| Crystal | Space group | Case | Theory | Remark | Transition level above valence band (+1/0) [eV] |
|---|---|---|---|---|---|
| Cs2H2P2O7 | C2/c | interstitial Cs | ML-r²SCAN with HSE06 band edges | further charges may be stable | 6.01 |
| ZnO | P6₃mc | Al at the Zn position (Al_Zn) | ML-HSE06 | further charges may be stable | 2.47 |
| Si | Cmcm | As at a substitutional site (As_Si) | ML-HSE06 | further charges may be stable | 1.02 |
| PbTiO3 | I4/m | Pr on Pb's site | ML-r²SCAN with HSE06 band edges | further charges may be stable; 4f levels left out | 3.27 |
| AGSe (AgGaSe2) | #122 | substitutional Tb impurity at the Ag site | ML-r²SCAN with HSE06 band edges | further charges may be stable; 4f levels left out | 1.36 |
| CuAl₃As₂O₂ | P4̄m2 | O-on-As antisite (O_As) | ML-r²SCAN with HSE06 band edges | further charges may be stable | 0.94 |
| RhSnS | P2₁/c | Cl at the S position (Cl_S) | ML-HSE06 | further charges may be stable | 0.39 |
| Nd₃Cu₃O₄ | I4̄3d | Ca at the O position (Ca_O) | ML-r²SCAN with HSE06 band edges | further charges may be stable; 4f levels left out | 0.79 |
| Dy₂O₃ | P3̄m1 | Cr at the Dy position (Cr_Dy) | ML-HSE06 | further charges may be stable; 4f levels left out | 1.41 |
| AgAuO2 | P21/c | Sr on Ag's site | ML-HSE06 | further charges may be stable | 1.78 |
| BaTiO3 | C2221 | Mn on Ba's site | ML-HSE06 | further charges may be stable | 1.45 |
| GeS | P4₂/m | S-site vacancy (V_S) | ML-r²SCAN with HSE06 band edges | further charges may be stable | 0.37 |
| majindeite (Mg₂Mo₃O₈) | - | Al at the Mg position (Al_Mg) | ML-HSE06 | further charges may be stable | 2.35 |
| CsThReN₄ | P2₁/m | N self-interstitial (Nᵢ) | ML-HSE06 | further charges may be stable | 1.43 |
| antifluorite Mg₂C | - | Ge at the Mg position (Ge_Mg) | ML-HSE06 | further charges may be stable | 1.26 |
| BiGaIr2S6 | P21/m | Si on Ga's site | ML-r²SCAN with HSE06 band edges | further charges may be stable | 1.60 |